Machine-learning estimates, not calculations

According to surrogate r2SCAN+rVV10, Pmmn Ag3Sn(100) on P21/c Ba2TiO4(001) (remark: this method failed a lab check: work of separation) has a separation work of 0.68 J/m².

At the surrogate r2SCAN+rVV10 level, a film of HfSi2(010) [Cmcm] on FeNi3(111) [Pm-3m] shows a separation work of 4.65 J/m².

At the surrogate r2SCAN+rVV10 level, I4/mmm WSi2(101) on Fm-3m Ir(111) shows a separation work of 4.67 J/m².

According to surrogate r2SCAN+rVV10, Pm-3m LaPd3(100) on P4/nmm SrHCl(001) (remark: this method failed a lab check: work of separation) has a separation work of 0.76 J/m².

At the surrogate r2SCAN+rVV10 level, a film of Ni5Ge3(100) [C2] on PtIn2(110) [Fm-3m] shows a separation work of 2.49 J/m².

According to surrogate r2SCAN+rVV10, a film of C(100) [Fd-3m] on Si2N2O(110) [Cmc2_1] has a separation work of 2.82 J/m².

According to surrogate r2SCAN+rVV10, Ir(111)/Mo-terminated Mo3Si(001) (remark: this method has passed no lab check, and failed one on pairs that react) has an ideal work of separation (W_sep) of 4.31 J/m².

At the surrogate r2SCAN+rVV10 level, P4/nmm Ta2Se(001) on P-1 HfZrO4(101) [baddeleyite (-101)] (remark: this method failed a lab check: work of separation) shows a separation work of 0.55 J/m².